Surrogate-model predictions

formula & symmetry & case & functional & result \\
\hline
zircon-type ZrSiO$_{4}$ & - & Be-for-Zr substitution paired with a F interstitial defect ($\mathrm{Be_{Zr}}$–$\mathrm{F_{i}}$) & ML-estimated hybrid DFT (HSE06) & E$_{b}$ (neutral pair from neutral constituents, energy released on pairing) 2.09 eV \\
silicon-I & - & Sb substitutional paired with a Zn substitutional ($\mathrm{Sb_{Si}}$–$\mathrm{Zn_{Si}}$) & ML-predicted hybrid DFT (HSE06) & E$_{b}$ (($\mathrm{Sb_{Si}}$–$\mathrm{Zn_{Si}}$)′ formed from $\mathrm{Sb_{Si}}^{•}$ + $\mathrm{Zn_{Si}}$′′, energy released on pairing) 1.2 eV \\
wurtzite gallium nitride & - & C-for-Ga substitution paired with a Li interstitial defect ($\mathrm{C_{Ga}}$–$\mathrm{Li_{i}}$) & surrogate hybrid DFT (HSE06) & E$_{b}$ (Fermi energy at mid-gap, energy released on pairing) 0.32 eV \\
α-alumina & R$\bar{3}$c & Cd-for-Al substitution paired with an O interstitial ($\mathrm{Cd_{Al}}$–$\mathrm{O_{i}}$) & surrogate hybrid DFT (HSE06) & E$_{b}$ (Fermi energy at the conduction band edge, energy released on pairing) -0.39 eV \\
sphalerite zinc telluride & - & S-for-Te substitution paired with a Na interstitial defect ($\mathrm{S_{Te}}$–$\mathrm{Na_{i}}$) & estimated hybrid DFT (HSE06) & E$_{b}$ (($\mathrm{S_{Te}}$–$\mathrm{Na_{i}}$)$^{•}$ formed from $\mathrm{S_{Te}}^{×}$ + $\mathrm{Na_{i}}^{•}$, energy released on pairing) 0.07 eV \\
β-Si3N4 & P63/m & Ba on Si's site next to Si on N's site & ML-hybrid DFT (HSE06) & E$_{b}$ (Fermi energy at the valence band edge, energy released on pairing) 5.5 eV \\
hafnon (hafnium silicate) & - & In-for-Hf substitution paired with a F interstitial defect ($\mathrm{In_{Hf}}$–$\mathrm{F_{i}}$) & ML-hybrid DFT (HSE06) & E$_{b}$ (neutral pair from neutral constituents, energy released on pairing) 1.3 eV \\
beta-silicon carbide & - & Be-for-Si substitution paired with a Sc-for-C substitution ($\mathrm{Be_{Si}}$–$\mathrm{Sc_{C}}$) & estimated hybrid DFT (HSE06) & E$_{b}$ (($\mathrm{Be_{Si}}$–$\mathrm{Sc_{C}}$)$^{•}$ formed from $\mathrm{Be_{Si}}$′ + $\mathrm{Sc_{C}}^{••}$, energy released on pairing) 3.39 eV \\